Compound	Space group	Method	m_e* [m₀]
C14H14O2	P4212	ML-r²SCAN+rVV10	5.5
MnSc2HfS6	R3, #146	ML-r²SCAN	1.82
Al2SbAsO8	P2, #3	ML-r²SCAN+rVV10	0.40
Ca2SnSe4	Pnma	ML-r²SCAN+rVV10	0.80
BaAl2(PO4)2F2	P212121	ML-r²SCAN	0.50
Cs5Cu3I2Cl6	Cmcm, #63	ML-r²SCAN+rVV10	0.43
Rb2ZnTiS4	Fddd, #70	ML-r²SCAN+rVV10	2.8
Ba2SeO	R3m, #160	ML-r²SCAN+rVV10	0.55